Estimated by a model fitted to DFT

Q: What does surrogate r2SCAN give for aluminum migration by the vacancy mechanism in Ru (P63/mmc) (hcp, on Ru's site, paired with a vacancy of Ru)?
A: The energy barrier for diffusion (excluding formation) is 2.12 eV.

Task: estimate the estimated r2SCAN result for interstitial Ni atoms carrying total charge +2 in cuprite Cu2O.
Answer: migration barrier 0.73 eV